At the ML-r2SCAN+U+rVV10 level, the (100) surface of Pt(NO3)2 (Pa-3) shows an ionization potential of 7.21 eV.